ML-HSE06 + SOC predicts that the AlₓGa₁₋ₓN (x = 0.25)/MgₓZn₁₋ₓO (x = 0.1875) heterojunction grown on GaN(0001) (remark: this method failed a lab check) has an electron barrier from the first layer into the second of -0.42 eV. ML-r2SCAN+rVV10 with HSE06 band edges gives the Ag(100)/BaAu₂P₄(011) interface (remark: this method failed a lab check) an electron barrier of 0.45 eV. ML-DFT-r2SCAN predicts that melt-quenched amorphous ZrAlP (atomic ratio Zr:Al:P = 58:30:12) (remark: a learned potential made the glass) has a density of 5.39 g/cm³. ML-r2SCAN+rVV10 with HSE06 band edges gives Pd(111) on LiAlO2(100) (γ-LiAlO2 structure) an electron barrier of 2.93 eV. ML-DFT-r2SCAN gives C₉H₁₄N₂O₂ in P2₁ (remark: without LO-TO splitting) a highest zone-center phonon frequency of 3271 cm-1. ML-r2SCAN with hybrid band edges predicts that Si₃Ge with an a-Tb₀.₇Hf₀.₃ON₀.₄₃ overlayer (remark: a learned potential made the glass; this method failed a lab check; 4f levels left out) has an electron barrier of 1.44 eV. ML-r2SCAN+rVV10 predicts that monolayer phosphorene on Pt3Sn(111) has a unrelaxed work of separation of 2.09 J/m². ML-DFT-r2SCAN predicts that a neutral S-site vacancy in La₂TeS₂ in P-3m1 (S-rich) has a formation energy of 4.54 eV. ML-DFT-r2SCAN predicts that the (211) face of Au₂LiAsTe₄ in I-4 has a surface energy of 0.16 J/m2. ML-DFT-r2SCAN gives TaZr₄N₅ in I4/m a phonon-limited resistivity at 300 K of 22.5 μΩ cm. ML-DFT-r2SCAN gives NbGaBaO₅ in C2/c a formation energy of -2.82 eV/atom. ML-DFT-HSE06 gives an O atom occupying an As lattice site in ZnSr₂As₂ in Cmc2₁ (remark: further charges may be stable) a transition level above valence band (+1/0) of 0.92 eV.